Neural-network predictions for real and hypothetical materials (not first-principles results)

When amorphous Ni₀.₄₂Co₀.₄₁Ta₀.₁₇ alloy is calculated with ML-r²SCAN (remark: a learned potential made the glass), the formation energy is 0.00 eV/atom.